Estimates for ideal, clean interfaces

Formula; Functional; Work of separation [J m⁻²]
TaN (10-11) (P-6m2) covered by HgIn (10-14); ML-estimated r²SCAN+rVV10; 2.72